Surrogate-model predictions

{"compound": "wurtzite AlN", "space_group": "P63mc", "system": "Fe on Al's site next to Y on Al's site", "method": "ML-estimated HSE06", "binding energy (positive if they attract) (Fe_Al(-1) + Y_Al(0) → Fe_Al–Y_Al(-1)) [eV]": 0.17}
{"compound": "HfZrO4", "space_group": "Pc", "system": "Be on Hf's site next to Ga on Zr's site, an ordered alloy", "method": "ML-estimated HSE06", "binding energy with the Fermi level at the host's own trapped hole's level [eV]": 1}
{"compound": "diamond cubic silicon", "system": "complex of Pt on a lattice site and an interstitial vanadium atom", "method": "ML-predicted HSE", "binding energy of the complex for (Pt(Si)-vanadium(i))^{+2} from Pt(Si)^{0} + vanadium(i)^{+2} (> 0 is attractive) [eV]": 0.85}
{"compound": "GeO2", "system": "diffusing W interstitials in the +2 charge state, rutile", "method": "surrogate HSE06", "migration barrier [eV]": 2.08}
{"compound": "2H-MoS2", "space_group": "P63/mmc", "system": "nearest-neighbour configuration of substitutional Sr on the Mo site and F at a site normally held by S", "method": "ML-HSE06", "binding energy in the neutral charge state [eV]": 2.24}
{"compound": "rhombohedral yttrium oxide fluoride", "space_group": "No. 166", "system": "vanadium interstitial migration, charge state +3", "method": "estimated DFT (r2SCAN)", "migration barrier [eV]": 1.56}
{"compound": "α-quartz SiO2", "system": "complex of barium substituting for silicon and a scandium atom occupying a silicon site", "method": "ML-estimated HSE06", "remark": "shallow levels aren't counted", "0/-1 charge-state transition energy above the VBM [eV]": 2.13}
{"compound": "diamond-cubic Ge", "space_group": "Fd-3m", "system": "substitutional bismuth on the germanium sublattice next to an oxygen interstitial", "method": "ML-predicted HSE06", "energy lowering upon pairing, Bi_Ge(+1) + O_i(0) → Bi_Ge–O_i(+1) [eV]": 0.01}
{"compound": "α-Al2O3", "space_group": "R-3c", "system": "Ni_i defect as a nearest neighbour of substitutional Si on the O site", "method": "ML-estimated HSE06", "remark": "shallow levels aren't counted", "+8/+6 level relative to the VBM [eV]": 0.95}
{"compound": "4H-SiC", "space_group": "P63mc", "system": "vanadium (V, which isn't a vacancy) on Si's site next to interstitial Li", "method": "surrogate HSE06 hybrid DFT", "E_bind (positive = bound) for vanadium(Si) (q = 0) + Li(i) (q = +1) -> (vanadium(Si)-Li(i)) (q = +1) [eV]": 0.53}
{"compound": "monoclinic HfO2", "system": "Cd in place of one Hf atom beside an As_O substitution", "method": "surrogate HSE06", "equilibrium binding energy at the host's own trapped hole's level [eV]": 1.56}
{"compound": "bixbyite Y2O3", "system": "substitutional Cu on the Y sublattice next to Ta in place of one Y atom", "method": "ML-HSE06", "remark": "shallow levels aren't counted", "0/-1 level, VBM-referenced [eV]": 4.93}